Approximate values: calculated results with some random noise added.

The value we adopt for the approximate r2SCAN meta-GGA segregation energy relative to bulk silicon of bismuth occupying germanium or silicon sites at the interface of silicon grown on (001)-oriented Si$_{0.75}$Ge$_{0.25}$ (1.66×10¹⁴ cm⁻²) (remark: the alloy is an ordered stand-in) is 0.0 eV.
Applied to Ga on Cd's site next to a vacancy of Te in zinc-blende CdTe (F-43m), approximate HSE06 hybrid DFT gives the metastable (0/−) level relative to the valence band maximum as about 1.26 eV.
Note that the approximate r2SCAN+rVV10 with HSE06 band edges Schottky barrier height for electrons for TiN (001) on Y$_{2}$SiO$_{5}$ (001) is 1.92 eV.
The table lists the approximate HSE06 hybrid DFT binding energy E$_{b}$ (B$_\text{Al}$ (q = 0) + B$_\text{Al}$ (q = +1) → (B$_\text{Al}$–B$_\text{Al}$) (q = +1), > 0 is attractive) for the B$_\text{Al}$–B$_\text{Al}$ pair in 2H-AlN as 0.54 eV.
In this work, the valence-band offset (ZrS$_{2}$ minus WS$_{2}$) for a WS$_{2}$/ZrS$_{2}$ heterobilayer (remark: this method failed a lab check: barrier for holes) at the approximate r2SCAN+rVV10 with HSE06 band edges level is about -1.0 eV.
Property: solute-vacancy binding energy (positive = attractive); system: Re migration by the vacancy mechanism in Mo (Im-3m, bcc, on Mo's site, paired with a vacancy of Mo); approximate r2SCAN meta-GGA value: about 0.2 eV.
We consider the Te$_\text{As}$–Te$_\text{As}$ pair in B3 AlAs (remark: the host may rearrange around Te_As–Te_As(0)), for which the approximate HSE06 hybrid DFT binding energy E$_{b}$ (E$_{F}$ at the CBM, > 0 is attractive) is -0.32 eV.
